Estimates from a network trained on simulations for real and hypothetical materials (not first-principles results).

According to ML-DFT (r2SCAN), PtV2O6 (C2/c) has a vibrational free energy (298 K) of 45 meV/atom. According to ML-r2SCAN+U, Ba2MoF8 (C2/m) has a vibrational free energy (298 K) of -3 meV/atom. At the ML-DFT (r2SCAN) level, Sn₅Cu₃O₁₂ (P-62m) shows a vibrational free energy (298 K) of 34 meV/atom. At the ML-r2SCAN+rVV10 level, Rb₃AsBr₃Cl (C2/m) shows a vibrational free energy (298 K) of -76 meV/atom. According to ML-r2SCAN+U, Cs₂KWF₆ (Fm-3m) has a vibrational free energy (298 K) of -30 meV/atom. According to ML-r2SCAN+U, Ba2MnFeO5 (Pnma) has a vibrational free energy (298 K) of 18 meV/atom. At the ML-r2SCAN+U+rVV10 level, Mo₂PbF₈ (Ima2) shows a vibrational free energy (298 K) of 3 meV/atom. According to ML-DFT (r2SCAN), Nb₂O₅ (Cmcm) has a vibrational free energy (298 K) of 45 meV/atom. At the ML-DFT (r2SCAN) level, AgSnSbTe₄ (Imma) shows a vibrational free energy (298 K) of -73 meV/atom. According to ML-r2SCAN+rVV10, TiCuSiP (P4/nmm) has a vibrational free energy (298 K) of 16 meV/atom. According to ML-DFT (r2SCAN), Ta2Co2SiSb (P213) has a vibrational free energy (298 K) of -6 meV/atom. According to ML-DFT (r2SCAN), SrSnB₄S₈ (Pm) has a vibrational free energy (298 K) of 29 meV/atom. According to ML-DFT (r2SCAN), CaInO(BO3) (Ccc2) has a vibrational free energy (298 K) of 58 meV/atom. At the ML-r2SCAN+U level, Sr16Zr7Mn7VInO48 (I4/m) shows a vibrational free energy (298 K) of 30 meV/atom. At the ML-DFT (r2SCAN) level, AgBiS₂ (P2₁/m) shows a vibrational free energy (298 K) of -48 meV/atom. At the ML-r2SCAN+rVV10 level, LaAsS₃ (P2₁/m) shows a vibrational free energy (298 K) of -19 meV/atom.